## RhCrAlO6 in #102
ML-r²SCAN results
largest principal plasma frequency: 1.49 eV

## GaPa2Ba3Rb2Sb7 in #64
ML-r²SCAN+rVV10 results
energy separation ΔE to the next valence band: 0.023 eV

## Nb2HfB3Se2S4 in #6
ML-r²SCAN+rVV10 results
density of states at the Fermi level: 0.165 per eV per atom

## V3MnLi2S8 in #166
ML-r²SCAN+rVV10 results
energy gain of the FM state over the most stable alternative spin configuration: 11 meV per magnetic atom

## CuPtY2 in #82
ML-r²SCAN results
atomic volume: 22.1 Å3/atom

## GaIn5Y3Rb in #156
ML-r²SCAN+rVV10 results
density of states at the Fermi level: 0.391 per eV per atom

## Ca4SiN4 in P21/c, at 300 K
ML-r²SCAN results
frequency at which the normalised accumulated lattice thermal conductivity reaches 50%: 65.2 cm⁻¹

## hexagonal Sr(0001)/hexagonal Hf5Si3(0001) junction
ML-r²SCAN+rVV10 results
Φ(film) − Φ(substrate): -1.01 eV

## CoLi2GeS4 in #7
ML-r²SCAN and HSE06 results
integrated intensity of the strongest infrared absorption band: 405 km/mol

## Ti5As8 in #12
ML-r²SCAN results
ΘD: 422 K

## Ag3Rb12O5 in #150
ML-r²SCAN results
transverse acoustic velocity: 1.46 km s⁻¹

## ZrRh5Ge2 in Immm
ML-r²SCAN results
ΘD: 361 K